Estimates, from a fitted model

Reminder to self: ML-estimated ionization potential of Na0.15Cu0.85S1.95 = 5.66 eV. Reminder to self: ML-estimated E_g of Rh$_{0.75}$Ir$_{0.25}$S$_{2}$ = 0.58 eV.